Machine-learning estimates, not calculations

formula	symmetry	case	method	result
wurtzite GaN	-	Ni_i interstitial beside aluminum replacing a gallium atom	ML-estimated HSE06	complex binding energy with E_F at mid-gap 0 eV
monoclinic HfO2	P21/c	nearest-neighbour pair of a single B atom replacing Hf and a single O interstitial	ML-estimated HSE06	binding energy when E_F lies at the host's own trapped hole's level 0.8 eV
hafnon (HfSiO4)	-	Ti on Hf's site next to interstitial Fe	ML-predicted HSE06	binding energy at E_F = the conduction band's bottom -0.47 eV
ZB InP	-	C_P-Cu_In complex	ML-predicted HSE06	binding energy (positive if they attract) (C_P(-1) + Cu_In(-2) → C_P–Cu_In(-3)) -0.92 eV
hexagonal La2O3	-	nearest-neighbor pair of a potassium atom at an interstitial site and rhenium on the lanthanum site	ML-predicted HSE06	energy gain upon Re_La(+2) + K_i(+1) → Re_La–K_i(+3) 0.14 eV
quartz-type GeO2	-	Ca on the Ge site beside B substituting for Ge	surrogate HSE06	equilibrium binding energy at mid-gap 0.68 eV
β-Ga2O3	C2/m	Nb_Ga substitution beside substitutional Mo on the Ga sublattice	ML-HSE06	binding energy of the complex formed via Mo_Ga(0) + Nb_Ga(0) → Mo_Ga–Nb_Ga(0) 0.15 eV
monoclinic ZrO2	P21/c	substitutional F on the O site paired with C occupying one Zr site at nearest-neighbour distance	ML-HSE06	binding energy (positive if they attract) (Fermi level at the conduction band's bottom) 1.37 eV
molybdenite (MoS2)	P63/mmc	Nb replacing a Mo atom paired with Si on the Mo site	surrogate HSE06	charge-neutral pair binding energy 0 eV
HfZrO4	Pc	Ag occupying one Hf site next to the Si-on-Hf substitution, an ordered alloy	ML-estimated HSE06	binding energy (positive if they attract) (Ag_Hf(0) + Si_Hf(+1) → Ag_Hf–Si_Hf(+1)) 0.81 eV
4H-SiC	-	P on C's site next to interstitial Mn	ML-HSE06	association energy for P_C(+1) + Mn_i(+1) → P_C–Mn_i(+2) -0.33 eV
zinc-blende GaAs	F-43m	F at an interstitial site paired with a single Fe interstitial at nearest-neighbour distance	ML-predicted HSE06	E_B (neutral) 1.25 eV
In0.5Ga0.5As, with In and Ga in alternate (001) planes (the real alloy is mostly random)	-	first-neighbour pair formed by the Ta_Ga substitutional defect and the Na_In substitutional defect	ML-estimated HSE06	binding energy for all-neutral constituents 1.92 eV
alpha-Al2O3	R-3c	first-neighbour pair formed by Fe at a site normally held by Al and the Ni interstitial	ML-estimated HSE06	binding energy (Fermi level at the conduction band's bottom) 0.98 eV
2H-WS2	-	first-neighbour pair formed by a single N atom replacing S and the In-on-W substitution	estimated HSE06	stabilization energy of the pair in In_W(-1) + N_S(-1) → In_W–N_S(-2) -0.18 eV
diamond cubic Si	-	Al_Si-Au_Si complex	estimated HSE06	defect-pair binding energy for Al_Si(-1) + Au_Si(-1) → Al_Si–Au_Si(-2) 0.31 eV